Estimates, from a fitted model

# ML-estimated band-gap energy [eV]; ML-estimated volume per atom [Å³ per atom]; ML-estimated thermal conductivity [W/(m K)]; ML-estimated ΔH_f [eV/atom]; ML-estimated polycrystalline bulk modulus [GPa]
ErZnAs0.2P0.8O is 1.9 16.47 3.1 -2.08 107
Pr₀.₉₅Dy₀.₀₅CrO₃ is 3.1 11.60 4.1 -3.16 191
Au₃Mg₅O₉F is 2.5 11.61 3.8 -1.88 118
Cs3Sm(SbS4)2 [C2/c] is 2.2 32.0 0.63 -1.12 18.0
Fe₂Ge₀.₉₅Sn₀.₀₅O₄ is 2.2 10.74 4.0 -1.71 158
Tl₂PAgSe₄ is 1.7 26.6 0.34 -0.28 25.7
GaLuSr₂O₅ is 4.9 14.51 2.6 -3.14 118
Hg₆Ba₁.₅As₄Cl₆ is 2.0 26.6 0.55 -0.91 30.6
NaCu2.6Ag0.4S2 is 1.4 17.07 0.58 -0.54 54
AgCs₂Br₂Cl is 3.8 36.7 0.28 -1.63 15.9
SnS₀.₇₅Se₁.₂₅ is 1.5 24.7 3.9 -0.47 32.5
HgBaSiSe₄ is 2.7 28.9 0.53 -1.06 31.1
H2Se is 4.2 17.22 4.2 -0.06 7.9
BiBaSeO is 1.1 26.8 1.0 -1.72 44.7
Al₂Se₀.₇₅Te₀.₂₅S₂ is 3.3 24.2 1.9 -1.25 33.5
V0.75As0.25NbGa2O8 is 3.4 12.74 2.2 -2.39 110